Compound & Case & Functional & Remark & Transition level ε(1+/0) measured from the VBM [eV] \\
\hline
β-beryllium oxide & substitutional Co impurity at the Be site & ML-r2SCAN with HSE06 band edges & further charges may be stable & 2.34 \\